Estimates, from a fitted model

For each compound: ML-estimated thermal conductivity [W/mK]; ML-estimated melting point T_m [K]; ML-estimated highest optical mode frequency [cm⁻¹]; ML-estimated bulk modulus B [gigapascals]
CaCd(SiS3)2: 1.30, 1212, 588, 44.4
EuNiP: 9.9, 1661, 294, 83
CaSiSb: 13.6, 1319, 386, 48.8
Gd6Cl7: 1.64, 1313, 222, 36.9
AsGaO₅Sr: 2.78, 1601, 934, 94
Er₂Ti₄O₁₁ (C2/c, No. 15): 2.33, 1961, 843, 169
BiScSi₂O₇: 2.66, 1644, 1052, 117
Mg₉CdSnP₈: 2.09, 1439, 366, 57
NiSbMo: 12.6, 1529, 257, 156
PdZnBi: 28.8, 923, 163, 90
DyOF: 5.1, 2429, 509, 143
RbV₃C₃: 21.1, 2148, 880, 107
Gd₉Pt₂₆P₁₂ (P6̄m2, No. 187): 8.3, 1689, 346, 164
Zn(MnSe₂)₂: 3.16, 1244, 241, 61
dysprosium aluminum garnet (Dy₃Al₅O₁₂): 9.2, 2234, 876, 187
Ba₃ZnAs₆F₃₈: 1.26, 520, 771, 20.4